Machine-learning estimates, not calculations

monoclinic HfO2 (P21/c), interstitial Cu next to interstitial Cu by ML-estimated HSE06 → binding energy Eb ((Cu_i–Cu_i)^0 from Cu_i^- + Cu_i^+, positive means attraction) 1.02 eV
monoclinic ZrO2 (P21/c), Mg on Zr's site next to interstitial Mn by ML-predicted HSE06 → binding energy Eb (Fermi level at the host's own trapped hole's level, positive means attraction) -0.03 eV
alpha-Al2O3 (R-3c), Ti on Al's site next to interstitial Na by ML-predicted HSE06 → binding energy Eb ((Ti_Al–Na_i)^2- from Ti_Al^- + Na_i^-, positive means attraction) 0.64 eV
gallium nitride (GaN), defect pair of an As-for-Ga substitution and a Ti-for-Ga substitution by ML-predicted HSE06 → binding energy Eb ((As_Ga–Ti_Ga)^2+ from As_Ga^+ + Ti_Ga^+, positive means attraction) -0.14 eV